| compound | symmetry | functional | formation enthalpy [eV per atom] |
|---|---|---|---|
| Mg-Mn compound Mg$_{13}$Mn | C2/m | ML-DFT-r2SCAN | 0.06 |